Approximate values from a learned model for materials that may not exist (not simulated directly):

ML-HSE06 run on monoclinic NaGaP2O7(100) surface (P21/c), from the bulk band edges finished: ionization energy = 9.07 eV
ML-HSE06 run on HgMgS2 (I-42d), (001) surface, from the bulk band edges finished: ionization energy = 6.95 eV